{"compound": "amorphous Fe64Mg36 oxide", "method": "ML-DFT-r2SCAN", "remark": "a learned potential made the glass", "ε(0)": 13}
{"compound": "amorphous Ta2O5-doped Al2O3 (15 mol% Ta2O5)", "method": "ML-DFT-r2SCAN", "remark": "a learned potential made the glass", "ε(0)": 10}
{"compound": "a-B52Ti45H3 (mass density 3.420 g cm⁻³)", "method": "ML-DFT-r2SCAN", "remark": "a learned potential made the glass", "ε(0)": 15}
{"compound": "a-Ge44S26Si22Sn8", "method": "ML-DFT-r2SCAN", "remark": "a learned potential made the glass", "ε(0)": 20}
{"compound": "amorphous Ni54Te26Al20 oxide", "method": "ML-DFT-r2SCAN", "remark": "a learned potential made the glass", "ε(0)": 13}
{"compound": "a-GeO2-HfO2-TiO2-Bi2O3 (24.5 mol% HfO2, 8.2 mol% TiO2 and 2 mol% Bi2O3, balance GeO2)", "method": "ML-DFT-r2SCAN", "remark": "a learned potential made the glass", "ε(0)": 10}
{"compound": "a-TiO2-Bi2O3-BaO (22 mol% Bi2O3 and 6.1 mol% BaO, balance TiO2)", "method": "ML-DFT-r2SCAN", "remark": "a learned potential made the glass", "ε(0)": 30}
{"compound": "amorphous La86Sr7Ni7 oxynitride with 51% N", "method": "ML-DFT-r2SCAN", "remark": "a learned potential made the glass", "ε(0)": 27}
{"compound": "a-Si0.84Y0.16O1.02N0.6", "method": "ML-DFT-r2SCAN", "remark": "a learned potential made the glass", "ε(0)": 8}
{"compound": "amorphous SiO2/Ga2O3-doped In2O3 (14.8 mol% SiO2 and 6.5 mol% Ga2O3)", "method": "ML-DFT-r2SCAN", "remark": "a learned potential made the glass", "ε(0)": 15}
{"compound": "a-Si0.76Y0.13P0.11O1.12N0.58", "method": "ML-DFT-r2SCAN", "remark": "a learned potential made the glass", "ε(0)": 7.1}
{"compound": "a-Y0.41Ga0.33Si0.26O1.49N0.09", "method": "ML-DFT-r2SCAN", "remark": "a learned potential made the glass", "ε(0)": 13}
{"compound": "amorphous Si50Li26Na24 oxide", "method": "ML-DFT-r2SCAN", "remark": "a learned potential made the glass", "ε(0)": 6.0}
{"compound": "a-ZnO-In2O3-ZrO2 (16.3 mol% In2O3 and 14 mol% ZrO2, balance ZnO)", "method": "ML-DFT-r2SCAN", "remark": "a learned potential made the glass", "ε(0)": 16}
{"compound": "a-Ta2O5-BaO-B2O3 (23 mol% BaO and 6.2 mol% B2O3, balance Ta2O5)", "method": "ML-DFT-r2SCAN", "remark": "a learned potential made the glass", "ε(0)": 17}
{"compound": "a-Al0.83La0.13Y0.04O0.91N0.39", "method": "ML-DFT-r2SCAN", "remark": "a learned potential made the glass", "ε(0)": 12}
{"compound": "a-Se45Ge40Te15", "method": "ML-DFT-r2SCAN", "remark": "a learned potential made the glass", "ε(0)": 15}
{"compound": "amorphous Bi40Ta31Hf15Mg14 oxide", "method": "ML-DFT-r2SCAN", "remark": "a learned potential made the glass", "ε(0)": 23}
{"compound": "a-HfO2-ZnO-Al2O3-Ga2O3 (30.3 mol% ZnO, 12.1 mol% Al2O3 and 9.1 mol% Ga2O3, balance HfO2)", "method": "ML-DFT-r2SCAN", "remark": "a learned potential made the glass", "ε(0)": 15}
{"compound": "a-SiO2-GeO2-P2O5-Na2O (37.8 mol% GeO2, 9.4 mol% P2O5 and 1.7 mol% Na2O, balance SiO2)", "method": "ML-DFT-r2SCAN", "remark": "a learned potential made the glass", "ε(0)": 4.8}
{"compound": "a-B0.49Si0.38Al0.13O0.71N0.65", "method": "ML-DFT-r2SCAN", "remark": "a learned potential made the glass", "ε(0)": 5.5}
{"compound": "a-La2O3-ZnO-Al2O3 (37.4 mol% ZnO and 8.9 mol% Al2O3, balance La2O3)", "method": "ML-DFT-r2SCAN", "remark": "a learned potential made the glass", "ε(0)": 22}
{"compound": "a-Si0.59Al0.23B0.18O1.28N0.34", "method": "ML-DFT-r2SCAN", "remark": "a learned potential made the glass", "ε(0)": 5.3}
{"compound": "amorphous Hf46N43H11 at 2.243 g/cm³", "method": "ML-DFT-r2SCAN", "remark": "a learned potential made the glass", "ε(0)": 18}